Surrogate-model predictions

When P63/mmc Ta2AlC(0001) on Fm-3m SrO(100) is calculated with ML-estimated r2SCAN+rVV10 (remark: this method failed a lab check: work of separation), the separation work is 1.2 J/m². We ran ML-estimated r2SCAN+rVV10 on Fm-3m YSb(100) on P4/nmm BaHI(001) (remark: this method failed a lab check: work of separation) and found that its separation work is 0.2 J/m². When Fm-3m Pt(100) on I-42m Cu2HgSiTe4(103) is calculated with ML-estimated r2SCAN+rVV10 (remark: this method failed a lab check: work of separation), the separation work is 2.8 J/m². When orthorhombic HfSi2(010) with a cubic PdAs2(100) overlayer is calculated with ML-estimated r2SCAN+rVV10, the separation work is 2.7 J/m². We ran ML-estimated r2SCAN+rVV10 on LaInO3(010) (orthorhombic perovskite structure) covered by Pt3Sn(111) (remark: this method failed a lab check: a work of adhesion's change between two substrates) and found that its ideal work of separation (W_sep) is 1.9 J/m². We ran ML-estimated r2SCAN+rVV10 on trigonal Hf2N2S(01-11) with a trigonal ZrTe2(0001) overlayer (remark: this method failed a lab check: work of separation) and found that its separation work is 0.3 J/m². When cubic VTc(100) with a cubic Pt(100) overlayer is calculated with ML-estimated r2SCAN+rVV10, the separation work is 5.9 J/m². When C2/m As2Te3(001) on R-3m RbLuSe2(0001) is calculated with ML-estimated r2SCAN+rVV10, the separation work is 0.4 J/m². We ran ML-estimated r2SCAN+rVV10 on tetragonal YVO4(100) with a cubic Fe(111) overlayer (remark: this method failed a lab check: work of separation) and found that its separation work is 1.6 J/m². When cubic Rb2TeCl6(111) with a cubic CoSi2(111) overlayer is calculated with ML-estimated r2SCAN+rVV10 (remark: this method failed a lab check: work of separation), the separation work is 0.4 J/m². We ran ML-estimated r2SCAN+rVV10 on P63/mmc VP(10-10) on Fd-3m LuIr2(111) and found that its separation work is 3.6 J/m². We ran ML-estimated r2SCAN+rVV10 on hexagonal Zr2N2S(0001) with a hexagonal SrAg5(0001) overlayer (remark: this method failed a lab check: work of separation) and found that its separation work is 1.2 J/m². When orthorhombic GeS(100) with an orthorhombic BiCuS2(001) overlayer is calculated with ML-estimated r2SCAN+rVV10, the separation work is 0.4 J/m². When monoclinic LaVO4(010) with a trigonal ZrS2(0001) overlayer is calculated with ML-estimated r2SCAN+rVV10, the separation work is 0.3 J/m². We ran ML-estimated r2SCAN+rVV10 on Pm-3m TbMg(111) on Pm-3m LaAlO3(110) (remark: this method failed a lab check: work of separation) and found that its separation work is 1.7 J/m². We ran ML-estimated r2SCAN+rVV10 on cubic LiF(100) with a cubic VIr3(100) overlayer (remark: this method failed a lab check: work of separation) and found that its separation work is 1.1 J/m².